Task: estimate the ML-HSE06 + SOC result for an AlxGa1−xAs (x = 0.6875)/Zn0.9375Mg0.0625S0.1875Se0.8125 heterostructure on InP(001).
Answer: estimated first layer's gap 1.64 eV

Task: estimate the ML-HSE06 + SOC result for a GaxAl1−xAs (x = 0.625)/InxGa1−xAs (x = 0.875) heterostructure on In0.25Al0.75As(001).
Answer: estimated first layer's gap 1.52 eV

Q: What does ML-HSE06 + SOC give for an InxAl1−xAs (x = 0.4375)/GaAs1−xSbx (x = 0.5) heterostructure on GaAs0.25Sb0.75(001)?
A: The estimated first layer's gap is 1.29 eV.

Q: What does ML-HSE06 + SOC give for In0.375Al0.25Ga0.375As0.1875Sb0.8125/InAs0.1875P0.8125 on GaSb(001)?
A: The estimated first layer's gap is 0.65 eV.

Task: estimate the ML-HSE06 + SOC result for a ZnSe/ZnS1−xTex (x = 0.5) heterostructure on AlAs0.875Sb0.125(110).
Answer: estimated first layer's gap 2.14 eV

Task: estimate the ML-HSE06 + SOC result for a GaAs1−xPx (x = 0.3125)/Al0.375Ga0.625As0.0625P0.9375 heterostructure on AlAs0.25P0.75(110).
Answer: estimated first layer's gap 1.74 eV

Task: estimate the ML-HSE06 + SOC result for Cd0.9375Mg0.0625S/Zn0.5Mg0.5Se on Al0.125Ga0.875As(001).
Answer: estimated first layer's gap 2.13 eV

Q: What does ML-HSE06 + SOC give for a GaAs/In0.125Ga0.875As0.6875Sb0.3125 heterostructure on GaP0.75Sb0.25(001)?
A: The estimated first layer's gap is 1.35 eV.

Task: estimate the ML-HSE06 + SOC result for an AlxGa1−xAs (x = 0.375)/Ge heterostructure on GaSb(001).
Answer: estimated first layer's gap 0.541 eV

Task: estimate the ML-HSE06 + SOC result for an InxGa1−xAs (x = 0.5625)/AlAs1−xPx (x = 0.9375) heterostructure on InP(001).
Answer: estimated first layer's gap 0.60 eV

Task: estimate the ML-HSE06 + SOC result for an AlAs1−xSbx (x = 0.5625)/InxAl1−xAs (x = 0.1875) heterostructure on InAs(110).
Answer: estimated first layer's gap 1.44 eV

Q: What does ML-HSE06 + SOC give for an InxGa1−xSb (x = 0.25)/AlxGa1−xSb (x = 0.0625) heterostructure on GaSb(110)?
A: The estimated first layer's gap is 0.417 eV.